Estimates, from a fitted model

For each compound: ML-estimated forbidden gap [eV]; ML-estimated volume per atom [Å³ per atom]; ML-estimated bulk modulus B [gigapascals]; ML-estimated thermal conductivity κ [W/(m K)]
Cs2P2PdS6: 2.13 28.8 13.4 0.9
ZnAs2MoO7: 3.33 14.43 35.4 1.9
KCdP (F-43m): 1.05 26.1 36.9 3.6
InSb0.95As0.05: 0.16 33.8 47.3 7.6
Zn0.38Cd0.62O: 2.84 12.62 138 6.7
Mg3Sb1.23Bi0.77: 0.28 26.6 41.0 1.3
La0.95Gd0.05TmO3: 5.76 14.91 152 2.2
LiIn0.7SiGa0.3S4: 3.50 21.8 35.5 1.9
Na0.08Li0.92AsSe2: 1.28 22.2 26.0 1.1
S4AsCu3Br: 1.66 19.85 58 1.5
N0.88Mo0.12: 3.00 14.25 16.6 4.6
Co0.5Pb1.5SeI2: 1.62 33.1 21.4 0.47
ErGdMo2S9: 1.53 22.4 52 1.7
La(ErS2)3: 2.31 23.2 78 1.5
CeTi2IO9: 2.89 13.24 95 2.3
La7.96Nd0.04Sb2S15: 2.20 24.9 60 0.8
Ba2SmInO5 (Cmc21): 3.80 17.48 97 1.6
KMn4(LaO3)3: 3.22 14.10 109 2.5
CsTbZnS3: 3.26 26.9 31.7 1.2
AgDy(SO4)2: 5.23 12.92 67 1.4
K5PrV2O9: 3.55 17.56 43.6 1.3
Co0.05Ni0.95F2: 5.67 11.07 114 7.5
NaFeAs0.4P1.6O7: 2.44 12.05 72 3.7
KSmS1.94O0.06: 3.59 26.6 45.4 2.6
BaIn2SnSe6: 1.80 29.2 30.9 0.52
RbIn5S8: 2.19 23.8 47.8 1.4
MgAg2SnTe4: 1.00 32.4 36.1 1.0
TlZn4In5Te12: 1.43 32.3 29.7 1.3
TlCuNb0.9Ta0.1S3: 1.28 21.8 37.0 0.73
KCeSe3: 1.65 30.1 32.3 1.2
Al(BrO3)3: 5.26 14.52 26.4 2.3
SrTi3B2O10: 3.30 11.18 125 2.3